{"compound": "Ta2N(0001)/Ca2SnO4(010)", "method": "ML-r²SCAN+rVV10 with HSE06 band edges", "remark": "this method failed a lab check", "n-type SBH [eV]": 0.68}
{"compound": "Bi(01-12)/MgV2O6(001)", "method": "ML-r²SCAN+rVV10 with HSE06 band edges", "remark": "this method failed a lab check", "n-type SBH [eV]": 0.66}
{"compound": "Ti2AlC(0001)/SmSF(001)", "method": "ML-r²SCAN+rVV10 with HSE06 band edges", "remark": "this method failed a lab check; 4f levels left out", "n-type SBH [eV]": -0.36}
{"compound": "ZrGe(001)/GaSb(111)A", "method": "ML-r²SCAN+rVV10 with HSE06 band edges", "remark": "this method failed a lab check", "n-type SBH [eV]": 0.51}
{"compound": "tetragonal MoO2(001)/CuPN2(101)", "method": "ML-r²SCAN+rVV10 with HSE06 band edges", "remark": "this method failed a lab check", "n-type SBH [eV]": 2.03}
{"compound": "TaSe3(001)/YOF(0001)", "method": "ML-r²SCAN+rVV10 with HSE06 band edges", "remark": "this method failed a lab check", "n-type SBH [eV]": 4.59}
{"compound": "TiSi2(001) [Cmcm]/Cu2ZnGeTe4(001)", "method": "ML-r²SCAN+rVV10 with HSE06 band edges", "remark": "this method failed a lab check", "n-type SBH [eV]": 0.09}
{"compound": "ZrN(100)/P(010)", "method": "ML-r²SCAN+rVV10 with HSE06 band edges", "remark": "this method failed a lab check", "n-type SBH [eV]": 0.21}
{"compound": "LaMg(110)/rhombohedral Ga2O3(0001)", "method": "ML-r²SCAN+rVV10 with HSE06 band edges", "remark": "this method failed a lab check", "n-type SBH [eV]": 0.22}
{"compound": "CoGa(110)/KAuO2(010)", "method": "ML-r²SCAN+rVV10 with HSE06 band edges", "remark": "this method failed a lab check", "n-type SBH [eV]": 1.95}
{"compound": "TaS3(10-2)/NaH(100)", "method": "ML-r²SCAN+rVV10 with HSE06 band edges", "remark": "this method failed a lab check", "n-type SBH [eV]": 4.35}
{"compound": "P6/mmm LaCu2(10-10) on C2/c LaNbO4(110)", "method": "ML-r²SCAN+rVV10 with HSE06 band edges", "remark": "this method failed a lab check", "n-type SBH [eV]": 0.93}
{"compound": "PdCu3(111)/cubic ZrO2(110)", "method": "ML-r²SCAN+rVV10 with HSE06 band edges", "remark": "this method failed a lab check", "n-type SBH [eV]": 1.92}
{"compound": "Cr2AlC(0001)/cubic CdSe(110)", "method": "ML-r²SCAN+rVV10 with HSE06 band edges", "remark": "this method failed a lab check", "n-type SBH [eV]": -0.40}
{"compound": "TaSi2(10-10)/PbF2(110)", "method": "ML-r²SCAN+rVV10 with HSE06 band edges", "remark": "this method failed a lab check", "n-type SBH [eV]": 1.51}
{"compound": "Im-3m Mo(110) on Fm-3m MgO(100)", "method": "ML-r²SCAN+rVV10 with HSE06 band edges", "remark": "this method failed a lab check", "n-type SBH [eV]": 3.03}